Machine-learning estimates, not calculations

| compound | method | remark | work per unit area to separate the interface into two free surfaces [J/m^2] |
|---|---|---|---|
| C2/m NbSb2(001) on I-43d Sc4C3(110) | ML-r2SCAN+rVV10 | this method failed a lab check: work of separation | 2.49 |